Within ML-r2SCAN, quasi-harmonic to first order, RaTi₄O₉ (space group Pmmn) is found to have a r2SCAN-calculated average linear thermal expansivity at room temperature of 8.0 ×10⁻⁶ K⁻¹.

Within ML-r2SCAN, quasi-harmonic to first order, MgMoB2 (space group Amm2) is found to have a r2SCAN-calculated average linear thermal expansivity at room temperature of 7.2 ×10⁻⁶ K⁻¹.

Within ML-DFT-r2SCAN, K2TiHg3As14 (space group P-1) is found to have an average linear thermal expansion coefficient at room temperature of 17.4 ×10⁻⁶ K⁻¹.

Within ML-DFT-r2SCAN, MgNbB₄ (space group Pmma) is found to have an average linear thermal expansion coefficient at room temperature of 6.2 ×10⁻⁶ K⁻¹.

Within ML-DFT-r2SCAN, FeAu₂ (space group P4/mmm) is found to have an average linear thermal expansion coefficient at room temperature of 16.7 ×10⁻⁶ K⁻¹.

Zr₈Ti₄Co₃Si₉ (space group Fmmm) was studied in ML-r2SCAN, quasi-harmonic to first order, where its r2SCAN-calculated average linear thermal expansivity at room temperature equals 7.7 ×10⁻⁶ K⁻¹.

Within ML-DFT-r2SCAN, ISc₃O₈ (space group Immm) is found to have an average linear thermal expansion coefficient at room temperature of 6.0 ×10⁻⁶ K⁻¹.

Within ML-r2SCAN, quasi-harmonic to first order, Ti₁₄Fe₃Co₃ (space group Pmmm) is found to have a r2SCAN-calculated average linear thermal expansivity at room temperature of 8.0 ×10⁻⁶ K⁻¹.

Within ML-r2SCAN+rVV10, Sr₂Sb (space group I4/mmm) is found to have an average linear thermal expansion coefficient at room temperature of 18.0 ×10⁻⁶ K⁻¹.

LaSbO4 (space group C2/c) was studied in ML-DFT-r2SCAN, where its average linear thermal expansion coefficient at room temperature equals 8.1 ×10⁻⁶ K⁻¹.

LiMn₂FeO₆ (space group Pccm) was studied in ML-r2SCAN, quasi-harmonic to first order, where its r2SCAN-calculated average linear thermal expansivity at room temperature equals 8.6 ×10⁻⁶ K⁻¹.

Within ML-DFT-r2SCAN, Y₂ZrO₅ (space group Pnma) is found to have an average linear thermal expansion coefficient at room temperature of 8.3 ×10⁻⁶ K⁻¹.